1. BaCuScTe2Se [Cmcm], neodymium dopant on a barium site (NdBa), optimal growth conditions for forming the defect: ML-r²SCAN+rVV10 with HSE06 band edges (remark: further charges may be stable) defect formation energy E^f for a mid-gap Fermi level 0.59 eV
2. Y3TaO7 [C2221], Ni on Ta's site, in the growth that favours it most: ML-r²SCAN with HSE06 band edges (remark: further charges may be stable) defect formation energy E^f for a mid-gap Fermi level -0.01 eV
3. LiGaW2O8 [P2/c], beryllium dopant on a gallium site (BeGa), optimal growth conditions for forming the defect: ML-r²SCAN with HSE06 band edges (remark: further charges may be stable) defect formation energy E^f for a mid-gap Fermi level 1.16 eV
4. GaHfMoO6 [P42nm], interstitial Ga, in the growth that favours it most: ML-r²SCAN with HSE06 band edges (remark: further charges may be stable) defect formation energy E^f for a mid-gap Fermi level 0.72 eV
5. AgGaS2 [Pna2_1], interstitial nickel atom (Ni_i): an ML model of the study of a defect (r²SCAN, against HSE06's band edges, with one trapped carrier's self-interaction removed) (remark: further charges may be stable) defect formation energy at mid-gap under the most favorable growth conditions 1.45 eV
6. Sr2Sn [Pnma], antimony dopant on a tin site (SbSn), optimal growth conditions for forming the defect: ML-r²SCAN with HSE06 band edges (remark: further charges may be stable) defect formation energy E^f for a mid-gap Fermi level -0.10 eV
7. Sc2S3 [Fddd], Mn on Sc's site, in the growth that favours it most: ML-r²SCAN with HSE06 band edges (remark: further charges may be stable) defect formation energy E^f for a mid-gap Fermi level 0.27 eV
8. LuSc3O6 [I4], Cl on O's site, in the growth that favours it most: ML-r²SCAN with HSE06 band edges (remark: further charges may be stable) defect formation energy E^f for a mid-gap Fermi level 0.18 eV